Estimates, from a fitted model

This thesis concerns Sr4CeN3O10, which has an ML-estimated dielectric constant of 9.5.
This thesis concerns FeS6SiTe, which has an ML-estimated dielectric constant of 14.4.